MgCdSnIrSbO8 in P21, (101) surface; an ML model of the study of adsorption in HSE06+D4 (starting from r2SCAN's structures); ΔE_ads(CO) at the HSE06-D4 level: -2.60 eV
RuAl(110) on GaN(11−20) (wurtzite structure); ML-r2SCAN+rVV10 (remark: this method failed a lab check); W_sep: 2.30 J/m^2
Y3Ag4InS8 in No. 166; ML-r2SCAN+rVV10 and HSE06; static dielectric constant: 23.1
CoAl (110)/MoN (10−11) (δ-MoN structure); ML-r2SCAN+rVV10 (remark: this method failed a lab check); W_sep: 3.45 J/m^2
TaMoSe2S2 in No. 187; ML-r2SCAN+rVV10; incompressibility: 52 GPa
Pt(001) on LaAlO3(10−14) (rhombohedral perovskite structure); ML-r2SCAN+rVV10 with HSE06 band edges; ΦBn: 2.37 eV
cubic Rb2Te (111)/pyrochlore La2Zr2O7 (110) heterointerface; ML-r2SCAN+rVV10 with HSE06 band edges; valence band offset (Rb2Te relative to La2Zr2O7): 2.41 eV
BAs (110) covered by Y3Si5; ML-r2SCAN with HSE06 band edges (remark: this method failed a lab check); ΦBn: 1.54 eV